Task: estimate the ML-r2SCAN meta-GGA result for NaCaTiTaO6 [P21/m].
Answer: mh 3.20 m_0

Task: estimate the ML-HSE06 hybrid DFT result for In2PaO4(AsO4) [Pmc21].
Answer: estimated VBM–CBM gap 4.20 eV

Q: What does an ML model of the study of adsorption in HSE06 (starting from r2SCAN's structures) give for a (001) slab of Sc3Co [Pnma]?
A: The HCOO adsorption energy (HSE06) is -3.88 eV.

Task: estimate the ML-r2SCAN meta-GGA result for the (101) surface of Zr2B [I4/mcm].
Answer: WF 3.14 eV